Output of a DFT surrogate for real and hypothetical materials (not first-principles results).

[ML-HSE06] LuAg3S3 in R-3, #148: predicted band gap with spin-orbit coupling = 1.94 eV
[ML-r2SCAN+SOC] AgAuO3 in C2: conduction spin splitting coefficient α = 0.4039 eV Å
[ML-r2SCAN] SrYAgSe3 in P21/m, #11: gap slope with pressure = -34 meV/GPa
[ML-r2SCAN] Rh3Cu3Zn2 in Pmmm, #47: colour CIELAB (L*) = 80.7
[ML-r2SCAN] SrFeIrO4 in Pca21, #29: mean longitudinal polar phonon = 46.7 meV
[ML-r2SCAN+U shifted to the HSE06 gap] NdYFe2O6 in R3m, #160 (remark: 4f levels left out): predicted onset above band gap = 0.151 eV
[ML-r2SCAN] Cu2TaO4F in P21/c, #14: volume = 11.6 Å³ per atom
[ML-r2SCAN] Tm2AgAuP2 in P-6m2, #187 (remark: probably metallic, and in good metals electrons carry most of the heat): minimum lattice thermal conductivity = 0.600 W/(m K)